Machine-learning estimates (not simulated directly)

[ML-r²SCAN+rVV10] Ba4SbPO [I4mm]: elastic constant (C11) = 70 GPa
[ML-r²SCAN with HSE06's shift] Na19.1Al12.9Hf8.4Nb4O55.7 glass (remark: a learned potential made the glass; this method failed a lab check): refractive index at 633 nm = 1.751
[ML-r²SCAN] InFe4Ti [F-43m]: elastic constant (C44) = 94.9 GPa
[ML-r²SCAN] RuIr2ZnTi4 [C2/c]: sunlight absorbed by an opaque piece = 42.5 %
[ML-r²SCAN+rVV10] Sc5Se7 [P-1]: zero point energy = 30.6 meV/atom
[ML-r²SCAN+rVV10] aluminum-indium-sulfur glass (27 at.% Al, 20 at.% In and 53 at.% S) (remark: a learned potential made the glass): mean coordination = 4.2
[ML-r²SCAN] Bi3RuV12 [Pmmm]: resistivity times mean free path along best axis = 20.5 ×10⁻¹⁶ Ω m²
[ML-r²SCAN+U] NiCa2TeO6 [I4/m]: hole mass (in the ab plane) = 1.99 m_e